Learned estimates of DFT results for real and hypothetical materials:

Cs₃SnF₇ in #4 was studied in ML-HSE06, where its estimated band gap equals 6.90 eV. amorphous yttrium-hafnium-niobium-phosphorus alloy (57 at.% Y, 25 at.% Hf, 7 at.% Nb and 11 at.% P) was studied in ML-r²SCAN (remark: a learned potential made the glass), where its density equals 6.63 g/cm³. Within ML-r²SCAN, the (101) surface of Ba2TiGe2O7 in P-421m is found to have an ionization energy of 3.98 eV. Within ML-r²SCAN+rVV10, Ra₂SrSc₆Se₁₂ in #36 (remark: without LO-TO splitting) is found to have a highest zone-center phonon frequency of 309 cm-1.